Learned estimates of DFT results for known or invented materials (not first-principles results).

[ML-r²SCAN] Rh₂Pd₂Pt₃ (C2/m, monoclinic): Drude plasma energy ħΩ_p = 5.40 eV
[ML-r²SCAN] Sc₂CrBi (P4₂/mmc, tetragonal): Drude plasma energy ħΩ_p = 2.28 eV
[ML-r²SCAN] Ti₈MnAl₂ (Immm, orthorhombic): Drude plasma energy ħΩ_p = 1.78 eV
[ML-r²SCAN] CaCo7Ni2Ir10 (P-3m1): Drude plasma energy ħΩ_p = 4.23 eV
[ML-r²SCAN] MnFe₂Mo₃C (C2, monoclinic): Drude plasma energy ħΩ_p = 1.82 eV
[ML-r²SCAN] La₁₂YCo₇ (R3̄, rhombohedral): Drude plasma energy ħΩ_p = 1.88 eV
[ML-r²SCAN] YPtCu₄ (P6̄m2, hexagonal): Drude plasma energy ħΩ_p = 5.12 eV
[ML-r²SCAN] La9ScIn2 (P4/mmm): Drude plasma energy ħΩ_p = 2.88 eV
[ML-r²SCAN] Sr2RhNi3Sn4 (P-4m2): Drude plasma energy ħΩ_p = 4.15 eV
[ML-r²SCAN] Hf₂Zr₄Ge₃C₃ (C2/c, monoclinic): Drude plasma energy ħΩ_p = 3.93 eV
[ML-r2SCAN+rVV10] MnRhS₆ (R3̄, rhombohedral): Drude plasma energy ħΩ_p = 2.17 eV
[ML-r²SCAN] NdY₂ZrAl₃Zn₄ (P2₁/m, monoclinic): Drude plasma energy ħΩ_p = 2.61 eV
[ML-r²SCAN] AcAl₉GaFe (I4₁/amd, tetragonal): Drude plasma energy ħΩ_p = 3.25 eV
[ML-r2SCAN+rVV10] Ba₄Bi₂I (I4̄2d, tetragonal): Drude plasma energy ħΩ_p = 1.17 eV
[ML-r²SCAN] Mo₄Rh₅Zn (P4/mmm, tetragonal): Drude plasma energy ħΩ_p = 6.57 eV
[ML-r²SCAN] Y₄Mg₃Ru₂ (R3m, rhombohedral): Drude plasma energy ħΩ_p = 2.31 eV